# Output of a DFT surrogate for possibly hypothetical materials (not simulated directly)

[ML-r2SCAN+rVV10] amorphous TiO₂-HfO₂-Nb₂O₅ (molar ratio 51.9:37.6:10.5) (remark: a learned potential made the glass): volumetric mass density = 6.0 g/cm3
[ML-r2SCAN meta-GGA] amorphous Fe₇₃La₂₇ (remark: a learned potential made the glass): volumetric mass density = 6.9 g/cm3
[ML-r2SCAN+rVV10] amorphous ZnO/SnO₂-doped Ga₂O₃ (7.5 mol% ZnO and 5.6 mol% SnO₂) (remark: a learned potential made the glass): volumetric mass density = 5.3 g/cm3
[ML-r2SCAN meta-GGA] amorphous Nb₆₈Ni₃₂ (remark: a learned potential made the glass): volumetric mass density = 8.5 g/cm3
[ML-r2SCAN+rVV10] amorphous Si₀.₄₈La₀.₄₆K₀.₀₆O₀.₉₃N₀.₅ (remark: a learned potential made the glass): volumetric mass density = 4.8 g/cm3
[ML-r2SCAN meta-GGA] amorphous Ni₆₅Al₃₀B₅ (remark: a learned potential made the glass): volumetric mass density = 6.9 g/cm3
[ML-r2SCAN+rVV10] amorphous HfO₂-SrO-BaO (molar ratio 60:22:18) (remark: a learned potential made the glass): volumetric mass density = 7.3 g/cm3
[ML-r2SCAN meta-GGA] amorphous Co30Fe28B42 (remark: a learned potential made the glass): volumetric mass density = 7.2 g/cm3